Calculated results with some random noise added

Compound, Space group, Case, Functional, Remark, Result
quartz-type GeO2, -, F_O-V_Ge complex, approximate HSE06, a lower state of F_O–v_Ge(+2) may be missing; F_O–v_Ge(+1) can rearrange into a lower defect; F_O–v_Ge can rearrange into a lower defect, transition level below conduction band (+2/+1) 3.75 eV
Ge, Fd-3m, "vacancy-mediated P_Ge (V_Ge partner) with charge -2, diamond-cubic, unpaired electrons: 1", approximate HSE06, "At the lowest form or the saddle a carrier is only weakly bound, and spreads over much of the supercell", energy barrier for diffusion (excluding formation) (in all three dimensions) 1.29 eV